compound, space group, system, method, remark, result
TlCoBr6, R-3m, -, ML-r2SCAN+U, -, mh* 2.12 m₀
Fe-Pt-Sn compound Fe₂Pt₃Sn, "Cmmm, #65", -, ML-r2SCAN meta-GGA, -, enthalpy of formation -0.30 eV per atom
Sr3Sn6Bi6Ir4Rh5, Cm, (10-1) surface, ML-r2SCAN meta-GGA, -, specific surface energy 0.90 J/m²
Sr₄YO(BO₃)₃, "Cm, #8", vacancy on the O sublattice, ML-r2SCAN with HSE06 band edges, further charges may be stable, E(0/1−) - E_VBM 5.62 eV